Predictions of a model fitted to DFT for possibly hypothetical materials (not first-principles results).

the HoPd2Tl(3 1 1) surface (Fm-3m, no. 225) was studied in ML-RPBE, where its E_ads of CH3 (RPBE) equals 0.85 eV.
Within ML-PBEsol, Ti2IrS6 (P42/mnm) is found to have a bulk modulus K of 93 GPa.